Estimated by a model fitted to DFT

[ML-estimated DFT-HSE06] monoclinic ZrO2, vacancy-Sr pair (VZr–SrZr): binding energy (positive if they attract) (Sr_Zr(0) + v_Zr(0) → Sr_Zr–v_Zr(0)) = 1.67 eV
[ML-DFT-HSE06] 4H-SiC (space group P63mc), Al on Si's site next to Al on Si's site: binding energy (positive if they attract) (Al_Si(0) + Al_Si(0) → Al_Si–Al_Si(0)) = 0.23 eV
[ML-DFT-HSE06] beta-Ga2O3, vacancy-Na pair (VGa–NaGa): binding energy (positive if they attract) (Fermi level at the host's own trapped hole's level) = 1.68 eV
[surrogate DFT-HSE06] monoclinic HfO2, Li-Hf pair (Li_i–Hf_i) (remark: shallow levels aren't counted): transition level above valence band (-1/-2) = 5.55 eV
[ML-predicted DFT-HSE06] diamond cubic Si (space group Fd-3m, no. 227), Ga-Al pair (GaSi–AlSi): binding energy (positive if they attract) (between neutral defects) = 0.6 eV
[ML-estimated DFT-r2SCAN] HfSiO4 (space group I41/amd), Mn migration by the interstitial mechanism, zircon-type, charge +3: migration barrier = 0.61 eV
[estimated DFT-HSE06] periclase (MgO), P-Na pair (PMg–NaMg) (remark: shallow levels aren't counted): transition level above valence band (+2/0) = 3.3 eV
[ML-DFT-HSE06] hexagonal BN, Mg-As pair (MgB–AsN): binding energy (positive if they attract) (Fermi level at the conduction band's bottom) = 0.05 eV
[ML-DFT-HSE06] Ge-I, Ba-Al pair (BaGe–AlGe): binding energy (positive if they attract) (between neutral defects) = 1.05 eV
[ML-DFT-r2SCAN] GeO2 (space group P42/mnm), Be migration by the interstitial mechanism, rutile, charge +2: migration barrier = 0.66 eV
[ML-predicted DFT-HSE06] CaF2 (space group Fm-3m), As on Ca's site next to N on F's site: binding energy (positive if they attract) (As_Ca(+2) + N_F(+1) → As_Ca–N_F(+3)) = 1.59 eV
[estimated DFT-HSE06] cubic Y2O3 (space group Ia-3), interstitial Co next to interstitial O (remark: shallow levels aren't counted): transition level above valence band (+3/+2) = 0.91 eV
[surrogate DFT-HSE06] α-quartz SiO2 (space group P3_221, no. 154), O-Cu pair (O_i–Cu_i): binding energy (positive if they attract) (Cu_i(-1) + O_i(-2) → Cu_i–O_i(-3)) = -0.59 eV
[ML-predicted DFT-HSE06] HfZrO4 (space group Pc), P on O's site next to interstitial N, an ordered alloy (remark: shallow levels aren't counted): transition level above valence band (+6/+4) = 1.57 eV
[estimated DFT-r2SCAN] ZnSe (space group F-43m, no. 216), V_Zn-mediated La_Zn diffusion, zinc-blende, charge state -1: migration barrier = 1.81 eV
[ML-DFT-HSE06] antiferrodistortive SrTiO3, W-Sc pair (WSr–ScTi) (remark: shallow levels aren't counted): transition level above valence band (0/-1) = 3.34 eV